Estimates, from a fitted model

# ML-estimated energy gap [electronvolts]; ML-estimated heat of formation [eV per atom]; ML-estimated fusion temperature [kelvin]
Ge1 Na2 Se4 Sr1 is 2.7 -1.25 1172
Ca2Au0.1Ni0.9WS6 is 1.0 -1.24 1312
Ag2Si0.75Ge0.25Te3 is 0.58 -0.12 856
Be(SbSe2)2 (C2/m) is 1.2 -0.42 868
Ag1 La1 Sn1 Te4 is 0.53 -0.76 1106
Br2 Co1 O6 is 3.7 -0.27 583
Cd1 Mg2 Nb3 Te12 Tl3 is 0.76 -0.50 964
BaCu2Ge0.29Sn0.71Se4 is 1.6 -0.84 1126
O1 P1 Yb1 Zn1 is 1.7 -1.92 1786
RbTbTe0.1Se1.9 is 2.7 -1.95 1679
Ga1 K1 S2 (C2/c) is 3.7 -1.26 1171
MnSiS0.25O2.75 is 4.8 -2.64 1476
Ag1 Al1 Ge3 Se8 is 2.2 -0.48 949
Pb0.67Sn0.33Te is 0.12 -0.34 1119
Ag1 Hf1 S10 Ta2 is 1.3 -0.94 1302
CsYHgS3 is 3.2 -1.51 1305
In3AsSe3 is 1.3 -0.57 1169
Pb2SbS2Br3 (Cmcm) is 2.1 -0.66 759
Cs0.01K0.99PH3O3F is 8.0 -1.80 554
LiInS0.5Se1.5 is 2.8 -1.01 1153
Al0.4Ga0.6H15N5Cl3 is 5.8 -0.56 461
Al3 B4 La1 O12 is 7.3 -3.19 1568
Ca2 Cl1 N1 (R-3m) is 3.1 -1.81 1775
Al2 Mg2 S5 is 4.4 -1.54 1421
LiIn0.98I0.02Te2 is 1.8 -0.70 963
Cs0.98K0.02GaS3 is 2.9 -1.03 908
Cd1 Ga1 Sb1 Te1 (R3m) is 0.9 -0.33 1047
Ag3 Ge1 Na1 O4 is 2.0 -1.06 1029
CsRb2Pd0.25Ba0.75F5 is 4.3 -3.06 1008
La1.41Bi0.59S3 (C2/m) is 1.4 -1.80 1641
Se3 Te1 Tl1 is 1.1 -0.13 691
Tb6In32S21 (P31m) is 1.0 -0.81 1025